Learned estimates of DFT results for possibly hypothetical materials:

ML-DFT-HSE06 predicts that the Mn₂BaAs₂(103) surface (I4/mmm) (from the bulk band edges) has an ionization energy of 3.9 eV.
ML-r²SCAN+rVV10 predicts that amorphous Hf52Pb40Mg8 oxide (remark: a learned potential made the glass) has a mass density of 8.6 g/cm³.
ML-DFT-r2SCAN gives Gd9Y5Bi10Se24 (R-3m) a plasma frequency ωp of 2.1 eV.
ML-r²SCAN+rVV10 predicts that Fm-3m Al(111) on P63/mmc Zn(0001) (remark: this method failed a lab check) has an interfacial work of separation of 1.3 J/m2.
ML-DFT-r2SCAN predicts that amorphous As59Sb12S13Se16 (remark: a learned potential made the glass) has a low-frequency dielectric constant of 17.
ML-DFT-r2SCAN predicts that Hf4Sc3VC5S4 (R3m) has a resistivity ρ at 300 K of 57 μΩ-cm.
ML-r²SCAN with HSE06 band edges gives a Mo_Rh center in Mo₄Rh₂O₁₅ (P2₁/c) (remark: further charges may be stable) a donor level (0/+1) above Ev of 1.8 eV.
ML-DFT-r2SCAN predicts that Sc4Ga3Ni2Sn3Pd4Rh2 (P4/nmm) has a predicted E_gap of 0.0 eV.
ML-DFT-r2SCAN predicts that the a-SiO₂/a-HfO₂ interface with Na–Ho oxide interlayer (cation ratio 50:50) (remark: a learned potential made the glass; this method failed a lab check; the HfO2 is largely crystalline) has a threshold voltage shift ΔVth of -1.06 V.
ML-DFT-r2SCAN predicts that the Sn₄TeSe₇(101̄7) surface (R3m) has an ionization energy of 5.7 eV.
an ML model of the study of a defect (r²SCAN, against HSE06's band edges) predicts that a Nb_Sn center in SnZnN₂ (Pna2₁) (remark: further charges may be stable) has a ΔHf of the defect at EF = E_VBM + Eg/2 in its most favorable growth limit of -0.1 eV.
ML-r²SCAN+rVV10 predicts that the (010) surface of Ca4AsCl5 (Cmmm) has an E_surf of 0.3 J/m2.